Estimates, from a fitted model

Working with Cu1.4Ni0.6O? Remember its ML-estimated volume modulus is 88 GPa.
Using Mg0.9457Sr0.0292Al0.102Si0.922O2.974? Its ML-estimated bulk modulus is 144 GPa.
Nominal ML-estimated bulk modulus of Sc3Sn: 69 GPa
Similarly, the ML-estimated bulk modulus of CaNiGe2S6 is 38.3 GPa.